Compound  Space group  Method  Remark  Result
Sc2H2I3Cl  P3m1  ML-HSE  -  estimated band gap 2.68 eV
CaSnO3/LaScO3 heterostructure, (001) orientation, at the in-plane lattice constant of LaAlO3  -  an ML model of a dielectric-dependent hybrid+SOC  this method failed a lab check  electron barrier from the first layer into the second 1.67 eV
Ca6AsPt2Rh9  Pca21  ML-r²SCAN  -  plasma frequency 2.98 eV
GaAs0.0625P0.375Sb0.5625/GaSb heterostructure, (001) orientation, at the in-plane lattice constant of Al0.75Ga0.25Sb  -  ML-HSE06+SOC  this method failed a lab check  hole barrier from the first layer into the second -0.07 eV